Rough figures, taken from calculations and perturbed at random

## alpha-Al2O3 (R-3c), Si on Al's site next to Si on Al's site
approximate HSE06 results
+2/-2 charge-state transition energy above the VBM: 6.52 eV

## diamond cubic Si (Fd-3m), N on Si's site next to interstitial C
approximate HSE06 results
binding energy (positive if they attract) (between neutral defects): 3.98 eV

## 4H-SiC (P63mc), vanadium (V, which isn't a vacancy) on Si's site next to interstitial F
approximate DFT-HSE06 results
binding energy (positive if they attract) (between neutral defects): 2.26 eV

## wurtzite GaN (P63mc), O atom occupying a N site beside substitutional C on the N sublattice
approximate HSE06 results
binding energy (positive if they attract) (between neutral defects): 2.76 eV

## Hf0.5Zr0.5O2 in hafnia's polar orthorhombic form, with Hf and Zr in alternate (001) planes, first-neighbour pair formed by a single Y atom replacing Zr and the O monovacancy
approximate HSE06 results
transition level above valence band (0/-1): 4.33 eV

## beta-Ga2O3, single Zn atom replacing Ga as a nearest neighbour of a vacancy on the Ga sublattice
approximate HSE06 results
remark: Zn_Ga–v_Ga(+2) can rearrange into a lower defect; the host may rearrange around Zn_Ga–v_Ga(+2); Zn_Ga–v_Ga can rearrange into a lower defect; v_Ga(+2) can rearrange into a lower defect; the host may rearrange around v_Ga(+2); v_Ga can rearrange into a lower defect
binding energy with the Fermi level at the host's own trapped hole's level: 0.58 eV

## polar orthorhombic HfO2, interstitial Cu in charge state +1
approximate r2SCAN results
migration barrier (along [0 0 1]): 1.47 eV